Neural-network predictions (not first-principles results):

We ran ML-r2SCAN shifted to the HSE06 gap on Ba$_3$Si$_3$(TeO$_6$)(PO$_4$)$_2$ [P321] and found that its n$_o$(589 nm) is 1.7.
We ran ML-r2SCAN+U on MgNi$_3$O$_4$ [P-3m1] and found that its magnetization is 0.00 T.